Estimates for ideal, clean interfaces

estimated r2SCAN+rVV10 predicts that Pm-3m TiRe(100) on Fm-3m LiI(100) (remark: this method failed a lab check: work of separation) has an ideal work of separation (W_sep) of 0.8 J m⁻².

estimated r2SCAN+rVV10 gives a film of Im3̄m Mo(110) on I4/m Hf₅Te₄(100) an ideal work of separation (W_sep) of 2.1 J m⁻².